Machine-learning estimates, not calculations

[ML-estimated HSE] AlN (aluminium nitride), I-Sr pair (I_N–Sr_Al): E_b for (I_N-Sr_Al)^- from I_N^0 + Sr_Al^- (positive means attraction) = 0.69 eV
[estimated HSE] cubic diamond (carbon), Pt-H pair (Pt_C–H_i): E_b for (Pt_C-H_i)^0 from Pt_C^0 + H_i^0 (positive means attraction) = 2.04 eV
[ML-estimated HSE] θ-aluminum(III) oxide, Ga-La pair (Ga_Al–La_Al): E_b for (Ga_Al-La_Al)^2+ from Ga_Al^0 + La_Al^2+ (positive means attraction) = 0.04 eV
[estimated HSE] monoclinic HfO2 (space group P21/c), As on Hf's site next to I on O's site (remark: shallow levels aren't counted): (6+/4+) defect level above the top of the valence band = 0.19 eV
[surrogate HSE] beta-Ga2O3 (space group C2/m), B on Ga's site next to S on O's site: E_b for (B_Ga-S_O)^2+ from B_Ga^0 + S_O^2+ (positive means attraction) = 1.08 eV
[ML-estimated HSE] BN (space group P63/mmc), Al migration by the interstitial mechanism, hexagonal, charge -1: migration barrier = 0.31 eV
[ML-estimated HSE] monoclinic ZrO2 (space group P21/c), Ba on Zr's site next to Fe on Zr's site: E_b for (Ba_Zr-Fe_Zr)^+ from Ba_Zr^0 + Fe_Zr^+ (positive means attraction) = 0.91 eV
[estimated HSE] α-calcium difluoride, Zr-H pair (Zr_Ca–H_i) (remark: shallow levels aren't counted): (0/-) defect level above the top of the valence band = 8.57 eV
[ML-predicted HSE] GaN (gallium mononitride), C-Hf pair (C_Ga–Hf_Ga): E_b for (C_Ga-Hf_Ga)^+ from C_Ga^+ + Hf_Ga^+ + e⁻ (positive means attraction) = 0.55 eV
[ML-predicted r²SCAN] wurtzite beryllium monoxide, Cu_i migration, singly negative: migration barrier = 0.75 eV
[ML-HSE] zinc-blende Si0.5Ge0.5, N-F pair (N_Ge–F_i), atomically ordered alloy: E_b for (N_Ge-F_i)^2- from N_Ge^- + F_i^- (positive means attraction) = 0.34 eV
[surrogate HSE] tungstenite (tungsten(IV) sulfide) (space group #194), Mg-Re pair (Mg_W–Re_W): E_b for (Mg_W-Re_W)^0 from Mg_W^- + Re_W^+ (positive means attraction) = 0.77 eV
[ML-predicted HSE] ZnSe (zinc monoselenide), Nb-Ti pair (Nb_Zn–Ti_Zn): E_b for (Nb_Zn-Ti_Zn)^2+ from Nb_Zn^+ + Ti_Zn^+ (positive means attraction) = -0.22 eV
[ML-predicted HSE] sinoite (disilicon dinitride oxide), P-Li pair (P_Si–Li_i) (remark: shallow levels aren't counted): (2+/0) defect level above the top of the valence band = 3.31 eV
[ML-estimated r²SCAN] WC-type tantalum(III) nitride, Ge–vacancy pair moving on the N sublattice: migration barrier = 5.19 eV
[estimated HSE] 4H-carborundum, Cr–vacancy pair moving on the C sublattice, singly negative: migration barrier = 4.18 eV
[estimated HSE] rhombohedral perovskite lanthanum aluminium oxide, C-Mo pair (C_La–Mo_Al): E_b for Fermi level at the valence band maximum (positive means attraction) = -0.17 eV
[surrogate HSE] quartz (silicon(IV) oxide) (space group #154), As-Sc pair (As_Si–Sc_Si) (remark: shallow levels aren't counted): (0/2-) defect level above the top of the valence band = 5.36 eV
[ML-estimated HSE] bixbyite diindium trioxide (space group #206), As-Ca pair (As_In–Ca_In) (remark: shallow levels aren't counted): (2+/+) defect level above the top of the valence band = 0.21 eV
[surrogate HSE] ZnO (zinc monoxide), F-N pair (F_O–N_i) (remark: shallow levels aren't counted): (+/0) defect level above the top of the valence band = 0.88 eV
[ML-predicted HSE] Ge (germanium), S-Li pair (S_Ge–Li_i) (remark: shallow levels aren't counted): (+/-) defect level above the top of the valence band = 0.73 eV
[estimated r²SCAN] fluorite-type nickel disilicide, Ru–vacancy pair moving on the Si sublattice: migration barrier = 2.14 eV
[surrogate HSE] zinc-blende ZnS (space group F-43m), interstitial F next to interstitial Mn: E_b for (F_i-Mn_i)^2+ from F_i^0 + Mn_i^2+ (positive means attraction) = 1.27 eV
[ML-HSE] zircon-type ZrSiO4, F-Sn pair (F_O–Sn_Zr): E_b for (F_O-Sn_Zr)^- from F_O^+ + Sn_Zr^2- (positive means attraction) = 1.51 eV